Estimates from a network trained on simulations for real and hypothetical materials (not first-principles results):

| Crystal | Space group | Theory | Static relative permittivity |
|---|---|---|---|
| Ge$_2$O$_8$Ra$_2$Ti | #100 | ML-r²SCAN | 13.2 |
| InSiTe3 | P-31m | ML-r²SCAN+rVV10 | 16.9 |
| strontium tin oxide Sr$_3$SnO$_4$ | #8 | ML-r²SCAN | 13.7 |
| Cd2TeSiAs4 | I-4 | ML-r²SCAN and r²SCAN+rVV10 | 15.3 |